Machine-learning estimates, not calculations

orthorhombic YF3, Fe_i migration, q = +2 by surrogate r²SCAN -> migration barrier 1.42 eV
HfO2 (space group Pca21), Be on Hf's site next to W on Hf's site by ML-predicted HSE06 (remark: shallow levels aren't counted) -> trap level Et − Ev (+/0) 1.08 eV
SiC (space group P63mc), P migration by the interstitial mechanism, 4H, charge +1 by ML-estimated r²SCAN -> migration barrier 1.54 eV
monoclinic ZrO2, Zr-site Ca paired with Zr-site Zn (Ca_Zr–Zn_Zr) by ML-HSE06 -> binding energy (positive means attraction) for Fermi level at the host's own trapped hole's level 0.69 eV
diamond (C), substitutional Be impurity paired with a substitutional Na impurity (Be_C–Na_C) by surrogate HSE06 -> binding energy (positive means attraction) for EF at the CBM -2.05 eV
CaF2 (space group Fm-3m), N migration by the interstitial mechanism, fluorite-type, charge -3 by ML-HSE06 -> migration barrier 1.77 eV
rhombohedral LaAlO3, La-site Li paired with Al-site Sc (Li_La–Sc_Al) by ML-HSE06 -> binding energy (positive means attraction) for Li_La[0] + Sc_Al[0] -> (Li_La–Sc_Al)[0] 0.74 eV
BN (space group F-43m), Br migration by the interstitial mechanism, zinc-blende, charge +1 by ML-predicted r²SCAN -> migration barrier 2.82 eV
GaN, Ga-site Al paired with interstitial Fe (Al_Ga–Fe_i) by ML-estimated HSE06 (remark: shallow levels aren't counted) -> trap depth Ec − Et (3+/2+) 3.07 eV
wurtzite BeO (space group P6_3mc), Be-site Nb paired with the O vacancy (Nb_Be–V_O) by ML-estimated HSE06 -> binding energy (positive means attraction) for Nb_Be[2+] + V_O[2+] -> (Nb_Be–V_O)[4+] -1.73 eV
alpha-SnO, Sn-site B paired with Sn-site Ga (B_Sn–Ga_Sn) by surrogate HSE06 -> binding energy (positive means attraction) for neutral pair from neutral constituents 0.53 eV
beta-Ga2O3 (space group C2/m), C on Ga's site next to S on O's site by estimated HSE06 -> binding energy (positive means attraction) for C_Ga[+] + S_O[4+] -> (C_Ga–S_O)[5+] 0.86 eV
Si, vacancy paired with interstitial Fe (V_Si–Fe_i) by ML-estimated HSE06 -> binding energy (positive means attraction) for V_Si[2−] + Fe_i[0] -> (V_Si–Fe_i)[2−] 1.92 eV
alpha-quartz SiO2, Si-site Y paired with interstitial H (Y_Si–H_i) by estimated HSE06 (remark: shallow levels aren't counted) -> trap level Et − Ev (0/2−) 6.5 eV
ZnO, O-site As paired with O-site Si (As_O–Si_O) by ML-estimated HSE06 (remark: shallow levels aren't counted) -> trap depth Ec − Et (+/0) 0.88 eV
cubic Sc2O3 (space group Ia-3), Mg on Sc's site next to S on O's site by ML-estimated HSE06 -> binding energy (positive means attraction) for EF at the CBM 0.47 eV
ZnSe (space group F-43m), Si migration by the vacancy mechanism, zinc-blende, on Zn's site, paired with a vacancy of Zn, charge 0 by ML-HSE06 -> migration barrier 1.96 eV
InP, diffusion of In-site Mn via In vacancies, q = +1 by ML-predicted HSE06 -> migration barrier 2.09 eV
ordered Hf0.5Zr0.5O2 (space group Pc), Zr-site Zn paired with an O self-interstitial (Zn_Zr–O_i), an ordered alloy by ML-estimated HSE06 (remark: shallow levels aren't counted) -> trap level Et − Ev (2+/0) 0.93 eV
alpha-Al2O3, Al-site Be paired with Al-site Zn (Be_Al–Zn_Al) by ML-predicted HSE06 (remark: shallow levels aren't counted) -> trap level Et − Ev (0/−) 1.31 eV
tungstenite (WS2) (space group P6_3/mmc), W-site Mg paired with interstitial Na (Mg_W–Na_i) by ML-HSE06 -> binding energy (positive means attraction) for Mg_W[3−] + Na_i[+] -> (Mg_W–Na_i)[2−] 1.48 eV
antiferrodistortive SrTiO3, Sr-site Mo paired with Ti-site P (Mo_Sr–P_Ti) by ML-estimated HSE06 -> binding energy (positive means attraction) for neutral pair from neutral constituents 0.26 eV
wurtzite AlN (space group P63mc), Y on Al's site next to interstitial Be by ML-predicted HSE06 -> binding energy (positive means attraction) for Y_Al[0] + Be_i[0] -> (Y_Al–Be_i)[0] 0.46 eV
rutile GeO2, O-site Ga paired with O-site Ga (Ga_O–Ga_O) by estimated HSE06 (remark: shallow levels aren't counted) -> trap level Et − Ev (0/−) 3.42 eV